Machine-learned estimates follow: all values approximate what the named method would give, and none is a calculation or measurement. Some random noise has been added.

Entry for a single chromium interstitial at the Y$_{2}$C/Si(001) interface (remark: an idealized interface): estimated r²SCAN segregation energy (final minus initial energy as the dopant leaves the semiconductor interior for the best interface site) = -1.7 eV.
Going by estimated HSE06, the binding energy (positive if they attract) (between neutral defects) for a Ge–In defect pair (Ge<sub>Si</sub>–In<sub>Si</sub>) in diamond cubic Si should be about 0.4 eV.
Applied to the CuZn/Si(111) heterointerface hosting one zinc atom in an interstitial position (remark: an idealized interface), estimated r²SCAN gives the solute segregation energy (energy with the dopant at its preferred interface site less that with it in the semiconductor) as about -1.4 eV.
In estimated r²SCAN, the relaxed work of adhesion associated with the Cu(111)/B-terminated ReB$_{2}$(0001) interface with 13.8 atoms of boron per square nanometre (remark: not checked against measurements) is 1.8 J m⁻².
Question: For one oxygen atom in an interstitial position at the plane of contact between TiGe$_{2}$ (C54) and SiGe(001) (remark: an idealized interface), what is the segregation energy (final minus initial energy as the dopant leaves the semiconductor interior for the best interface site) in estimated r²SCAN? Answer: -2.0 eV.
The estimated r²SCAN functional places the separation energy per unit area (after relaxation, impurity kept on the side that minimizes the energy) for the Pd(001)/SrMoO$_{3}$(110) interface with a sheet density of 3.4e14 hydrogen atoms per cm² (remark: not checked against measurements) at 1.07 J m⁻².
Evaluating the binding energy (positive if they attract) (between neutral defects) for a pair made of Bi at the N position and C at the Ga position (Bi_{N}–C_{Ga}) in GaN (gallium mononitride) with estimated HSE06 gives 2.35 eV.
The estimated HSE06 binding energy (positive if they attract) (between neutral defects) for the B_i–Sb_N pair in h-boron nitride is 3.42 eV.
Within the estimated r2SCAN+rVV10 approximation, the work of separation (relaxed, with the impurity staying on whichever surface gives the lower energy) for a film of Co(0001) on ThO$_{2}$(111) with aluminum at a dose of 1.4e15 cm^-2 at the interface (remark: this method failed a lab check: a work of adhesion's change between two substrates) takes the value about 0.8 J m⁻².
If estimated HSE06 is used for the Sb(Zn)-Zn(i) associate in zinc oxide, the resulting Eb for neutral defects (> 0 is attractive) is about 0.3 eV.
When a layer of Sb(0001) on a substrate of YB$_{6}$(111) with 11.2 sulfur atoms per square nanometre sandwiched between them (remark: this method has passed no lab check, and failed one on pairs that react) is treated with estimated r2SCAN+rVV10, the relaxed separation work (lower of the values for leaving the impurity on the film or on the substrate) is 0.39 J m⁻².
